Surrogate-model predictions

ML-estimated r2SCAN+rVV10 run on SrMg(110)/NbB2(10-11) stack finished: work of separation = 2 J/m²
ML-estimated r2SCAN+rVV10 run on NbAu2(10-11)/Ru(0001) stack finished: work of separation = 4.2 J/m²
ML-estimated r2SCAN+rVV10 run on film of Pt3Sn(111) on W-terminated WC(0001) (remark: this method has passed no lab check, and failed one on pairs that react) finished: work of separation = 4.8 J/m²
ML-estimated r2SCAN+rVV10 run on SrPd5(0001)/Ta2AlC(0001) stack finished: work of separation = 5.6 J/m²
ML-estimated r2SCAN+rVV10 run on P21/c Ba2Bi2O5(10-1) on C2/m Y2Si2O7(110) finished: work of separation = 0.9 J/m²
ML-estimated r2SCAN+rVV10 run on Mo3Ge(100)/Ir4Si5(001) stack finished: work of separation = 4 J/m²
ML-estimated r2SCAN+rVV10 run on Fm-3m LiF(100) on P4/nmm NaMgAs(001) finished: work of separation = 0.3 J/m²
ML-estimated r2SCAN+rVV10 run on BaAg5(11-21)/In(001) stack finished: work of separation = 1.5 J/m²
ML-estimated r2SCAN+rVV10 run on Ti2AlN(0001)/Li2PdO2(011) stack (remark: this method failed a lab check: work of separation) finished: work of separation = 5.1 J/m²
ML-estimated r2SCAN+rVV10 run on Cu3Au(100)/Cu2CdGeSe4(001) stack (remark: this method failed a lab check: work of separation) finished: work of separation = 1.7 J/m²
ML-estimated r2SCAN+rVV10 run on Ccce AuSn4(010) on Fm-3m LiI(100) (remark: this method failed a lab check: work of separation) finished: work of separation = 0.3 J/m²
ML-estimated r2SCAN+rVV10 run on Pb(111)/Zn(0001) stack finished: work of separation = 1 J/m²
ML-estimated r2SCAN+rVV10 run on Mg(0001)/ErMg(111) stack finished: work of separation = 1.7 J/m²
ML-estimated r2SCAN+rVV10 run on tetragonal MoO2(100)/TeO3(01-12) stack (remark: this method failed a lab check: work of separation) finished: work of separation = 2.9 J/m²
ML-estimated r2SCAN+rVV10 run on Nb3Ge(100)/SnO2(110) stack (remark: this method failed a lab check: work of separation) finished: work of separation = 2.8 J/m²
ML-estimated r2SCAN+rVV10 run on I-43d Sc4C3(110) on P41212 SiO2(100) finished: work of separation = 3.3 J/m²
ML-estimated r2SCAN+rVV10 run on AlB2-type YSi2(10-10)/PdS2(001) stack (remark: this method failed a lab check: work of separation) finished: work of separation = 0.8 J/m²
ML-estimated r2SCAN+rVV10 run on ScVO4(101)/InSe(0001) [P63/mmc] stack finished: work of separation = 0.4 J/m²
ML-estimated r2SCAN+rVV10 run on Pm-3m Ti3AlC(100) on P212121 KAs(001) (remark: this method failed a lab check: work of separation) finished: work of separation = 0.8 J/m²
ML-estimated r2SCAN+rVV10 run on Pnnm Pd2B(110) on R-3m LiPb(11-20) finished: work of separation = 1.8 J/m²
ML-estimated r2SCAN+rVV10 run on HfC(100)/Rb2CaH4(001) stack (remark: this method failed a lab check: work of separation) finished: work of separation = 0.5 J/m²
ML-estimated r2SCAN+rVV10 run on film of Sc(0001) on YVO4(110) (remark: this method failed a lab check: a work of adhesion's change between two substrates) finished: work of separation = 2.5 J/m²
ML-estimated r2SCAN+rVV10 run on Tm(0001)/SrMg(110) stack finished: work of separation = 1.6 J/m²
ML-estimated r2SCAN+rVV10 run on I4/mcm CoSn2(100) on I4/mmm TiH2(112) finished: work of separation = 1.6 J/m²
ML-estimated r2SCAN+rVV10 run on cubic PbTiO3(110)/NaScO2(10-14) stack finished: work of separation = 1.1 J/m²
ML-estimated r2SCAN+rVV10 run on film of Pb(111) on CaTiO3(100) (remark: this method failed a lab check: a work of adhesion's change between two substrates) finished: work of separation = 0.4 J/m²
ML-estimated r2SCAN+rVV10 run on Xe(110)/SnSe(010) [Cmcm] stack finished: work of separation = 0.2 J/m²
ML-estimated r2SCAN+rVV10 run on WSi2(101)/MoB2(10-11) stack finished: work of separation = 4.1 J/m²
ML-estimated r2SCAN+rVV10 run on Hf(0001) on YF3(111) (β-YF3 structure) (remark: this method failed a lab check: a work of adhesion's change between two substrates) finished: work of separation = 1.3 J/m²
ML-estimated r2SCAN+rVV10 run on SiO2(001) [P43212]/Bi2SiO5(100) stack finished: work of separation = 2.5 J/m²
ML-estimated r2SCAN+rVV10 run on TaSi2(10-10)/Ag3PS4(100) stack (remark: this method failed a lab check: work of separation) finished: work of separation = 1.7 J/m²
ML-estimated r2SCAN+rVV10 run on AuBr(001)/tetragonal BaTiO3(110) stack finished: work of separation = 0.3 J/m²